Compound  Symmetry  Method  Product of resistivity and electron mean free path along the most favourable axis [×10⁻¹⁶ Ω m²]
Y2TaWSi2  P-4m2  ML-DFT (r2SCAN)  17
Sc6Ga9Ni2Rh  P42/mmc  ML-DFT (r2SCAN)  21
BaMg10In9Ni6  P4/mbm  ML-DFT (r2SCAN)  16
GaAu2CaBa  I-4m2  ML-DFT (r2SCAN)  16
PdTaScC  P-6m2  ML-DFT (r2SCAN)  12
Pd7As2Te2  I4/mmm  ML-DFT (r2SCAN)  12
CoW3P4  Pm  ML-DFT (r2SCAN)  17
La6Sc2Be3P7Pd30  P-6  ML-DFT (r2SCAN)  22